Approximate values from a learned model for materials that may not exist.

HgC4N2H4Br2 (C2/m), neutral N vacancy, N-rich / ML-r²SCAN+rVV10 / formation energy: 2.12 eV
intermetallic YPd₂Zn₁₀ (#69), neutral Pd-site vacancy (VPd), Pd-rich / ML-r2SCAN / formation energy: 1.87 eV
calcium dodecaboride (#225), neutral B-site vacancy (VB), B-rich / ML-r2SCAN / formation energy: 3.75 eV
cobalt titanium sulfide CoTi₂S₄ (#227), neutral S-site vacancy (VS), S-rich / ML-r2SCAN / formation energy: 3.33 eV
C₄₀H₃₂N₂O₄ (#2), neutral C-site vacancy (VC), C-rich / ML-r2SCAN / formation energy: 0.10 eV
CaLaGaZrO₆ (#7), neutral O-site vacancy (VO), O-rich / ML-r2SCAN / formation energy: 5.97 eV
intermetallic ScCoPb (#62), neutral Pb-site vacancy (VPb), Pb-rich / ML-r2SCAN / formation energy: 1.85 eV
manganese aluminum germanide MnAl₂Ge (#129), neutral Ge-site vacancy (VGe), Ge-rich / ML-r2SCAN / formation energy: 0.99 eV
manganese nitride Mn₈N (#136), neutral Mn-site vacancy (VMn), Mn-rich / ML-r2SCAN / formation energy: 1.25 eV
SmAgGeWO₇ (#1), neutral O-site vacancy (VO), O-rich / ML-HSE06 / formation energy: 3.38 eV
Mg₅Be₃SiNi₂Ag₆ (#36), neutral Si-site vacancy (VSi), Si-rich / ML-r2SCAN / formation energy: 1.57 eV
Sr6HfSe8 (Fm-3m), neutral Se vacancy, Se-rich / ML-r²SCAN+rVV10 / formation energy: 5.06 eV
SiMn (Pm-3m), neutral Mn vacancy, Mn-rich / ML-r2SCAN / formation energy: 0.56 eV
intermetallic Ba₄Rh (#64), neutral Ba-site vacancy (VBa), Ba-rich / ML-r2SCAN / formation energy: 1.31 eV
Al₄AsP₃ (#215), neutral Al-site vacancy (VAl), Al-rich / ML-r2SCAN / formation energy: 5.31 eV
Zr15Ti2N19 (P63mc), neutral N vacancy, N-rich / ML-r2SCAN / formation energy: 2.77 eV
NbVN (Pnma), neutral Nb vacancy, Nb-rich / ML-r2SCAN / formation energy: 2.89 eV
Li8Ce7P12 (C2/m), neutral P vacancy, P-rich / ML-r2SCAN / formation energy: 1.88 eV
YAgZnTe3 (I4/m), neutral Ag vacancy, Ag-rich / ML-r²SCAN+rVV10 / formation energy: 0.45 eV
HfZr36C26 (I4mm), neutral Hf vacancy, Hf-rich / ML-r2SCAN / formation energy: 5.11 eV
barium radium tin oxide Ba₃RaSn₈O₂₀ (#4), neutral Sn-site vacancy (VSn), Sn-rich / ML-r2SCAN / formation energy: 9.27 eV
intermetallic MgPt₃Cu₂ (#65), neutral Mg-site vacancy (VMg), Mg-rich / ML-r2SCAN / formation energy: 3.17 eV
rubidium copper selenide RbCuSe₄ (#19), neutral Cu-site vacancy (VCu), Cu-rich / ML-r2SCAN / formation energy: 0.96 eV
intermetallic Mg₂NiPd₉ (#123), neutral Mg-site vacancy (VMg), Mg-rich / ML-r2SCAN / formation energy: 3.11 eV